Calculated results with some random noise added

approximate HSE predicts that the F-C pair (FO–CO) in baddeleyite-type hafnium(IV) oxide (remark: C_O–F_O(+7) has rearranged away from the named sites; C_O–F_O(+7) may not be converged; the host may rearrange around C_O(+6); C_O(+6) may not be converged) has an E$_{bind}$ (positive if bound) for $\mathrm{C_{O}}$ (q = +6) + $\mathrm{F_{O}}$ (q = +1) -> ($\mathrm{C_{O}}$–$\mathrm{F_{O}}$) (q = +7) of -0.74 eV. approximate r²SCAN gives diffusion of Si-site B via Si vacancies in diamond-cubic elemental silicon (Fd$\bar{3}$m, no. 227) (net charge 0, unpaired electrons: 1) a migration barrier in all three dimensions of 2.43 eV.